Estimated by a model fitted to DFT

With ML-r2SCAN+rVV10, we obtain for tetragonal CoSn2(101) on α-MoB(001) a work of separation of 2.47 J m-2.
Calculations on cubic Cu3Au(110) on anti-ThCr2Si2-type Gd2BiO2(101) with ML-r2SCAN+rVV10 yield a work of separation of 1.51 J m-2.